These calculated values have been blurred a little, so none is exact.

In this work, the segregation energy (from the interior of GaSb) for substitutional B on the Ga site at the InAs/GaSb(001) interface (areal density 0.66 × 10¹⁴ cm⁻²) at the approximate r2SCAN level is -0.08 eV.
Using approximate HSE06, we find that the segregation energy (from the interior of InP) for Si_Al or Si_In at the In₀.₅Al₀.₅As/InP(001) interface (areal density 1.43 × 10¹⁴ cm⁻²) is 0.0 eV.
Here the segregation energy (from the interior of GaAs) for Cd_Ga or Cd_In at the In₀.₂₅Ga₀.₇₅As/GaAs(001) interface (areal density 0.78 × 10¹⁴ cm⁻²) is given by approximate r2SCAN as -0.1 eV.
This section concerns C in place of N at the interface of Al0.25Ga0.75N on GaN(0001) (2.85×10¹⁴ per cm²), whose segregation energy (from the interior of GaN) in approximate r2SCAN is 0.04 eV.
With exchange and correlation described by approximate r2SCAN, the segregation energy (from the interior of GaSb) for substitutional Be on the Ga site at the InAs/GaSb(001) interface (areal density 1.33 × 10¹⁴ cm⁻²) is -0.01 eV.
Our approximate HSE06 estimate of the segregation energy (from the interior of Si) for Pb_Ge or Pb_Si at the Si₀.₅Ge₀.₅/Si(111) interface (areal density 1.95 × 10¹⁴ cm⁻²) (remark: the alloy is an ordered stand-in) is about -0.05 eV.
Density functional theory with approximate r2SCAN puts the segregation energy (from the interior of In0.5Al0.5As) for substitutional O on the As site at the In₀.₅Al₀.₅As/In₀.₅Ga₀.₅As(001) interface (areal density 1.44 × 10¹⁴ cm⁻²) at 0.01 eV.
The segregation energy (from the interior of Si) obtained with approximate r2SCAN for interfacial Cu_i in GaP/Si(001) (areal density 1.69 × 10¹⁴ cm⁻²) is 0.02 eV.
The approximate HSE06 segregation energy (from the interior of Si0.75Ge0.25) for Tl_Ge or Tl_Si at the interface between Si and the Si₀.₇₅Ge₀.₂₅(001) substrate (areal density 1.66 × 10¹⁴ cm⁻²) (remark: the alloy is an ordered stand-in) is about 0.00 eV.
Next is Be in place of Ge or Si at the interface of Si0.5Ge0.5 on Si(001) (0.84×10¹⁴ per cm²) (remark: the alloy is an ordered stand-in), where approximate r2SCAN puts the segregation energy (from the interior of Si0.5Ge0.5) at 0.10 eV.
